Estimates from a network trained on simulations

We ran ML-r²SCAN with HSE06's shift on amorphous Si98Ca2 oxynitride with 17% N (remark: a learned potential made the glass; this method failed a lab check) and found that its estimated Tauc-plot optical bandgap is 5.96 eV. When an Al0.125Ga0.875Sb/Al0.875Ga0.125Sb heterostructure (substrate: GaSb(001)) is calculated with ML-HSE06 with spin–orbit coupling (remark: this method failed a lab check), the ΔEv (Al0.125Ga0.875Sb relative to Al0.875Ga0.125Sb) is 0.33 eV. We ran ML-r2SCAN on crystalline TaVN2 on top of a-Al2O3 (remark: a learned potential made the glass) and found that its unrelaxed work of separation is 1.73 J/m². We ran ML-r2SCAN on CuTa on amorphous ZrO2 with 2 O/nm² between them (remark: a learned potential made the glass; this method failed a lab check) and found that its effective work function (EWF) is 4.01 eV. We ran ML-r2SCAN on Si at infinite dilution in Zr in P63/mmc and found that its enthalpy of dissolution of the solute from its elemental form is -0.98 eV. When the (100) face of L12 CoPt3 is calculated with ML-r2SCAN, the surface energy σ is 2.13 J/m². We ran ML-r²SCAN with HSE06 band edges on 6H-SiC (000-1) covered by RhBi (remark: this method failed a lab check) and found that its electron barrier height is 1.10 eV. When the (100) face of LaSn2Sb2 in Cmcm is calculated with ML-r²SCAN+rVV10, the surface energy σ is 0.75 J/m². When Ta–Mg–O–N glass (25.5 at.% Ta, 6.4 at.% Mg, 64 at.% O and 4.1 at.% N) is calculated with an ML model of a learned potential, the ρ_mass is 6.09 g/cm3. We ran ML-HSE06 on the point defect V(Ga) in GaSeI in Pnnm (remark: further charges may be stable) and found that its charge-state transition level (+/0) referenced to the VBM is 0.67 eV. When Cu2MgSiSSe3 in Cm is calculated with ML-r2SCAN, the isotopically pure average lattice thermal conductivity at room temperature (r2SCAN, BTE) is 4.7 W/m-K. We ran ML-r2SCAN on Li4PdH5 in I4/m and found that its formation energy from the elements is -0.38 eV atom⁻¹. We ran ML-r²SCAN+rVV10 on hexagonal Mg (0001)/monoclinic NiWO4 (120) (remark: this method failed a lab check) and found that its interface separation energy is 1.50 J/m². When the (10-1) face of Co4Si in Cm is calculated with ML-RPBE, the oxygen adsorption energy calculated with the RPBE functional is -0.12 eV. When KLiHfTeAsO8 in P-1 is calculated with ML-HSE06, the estimated band gap Eg is 4.12 eV. We ran ML-r2SCAN on the neutral point defect V(Zn) in CaPt6Zn4 in P-6m2 (Zn-rich conditions) and found that its formation energy E_f is 1.88 eV.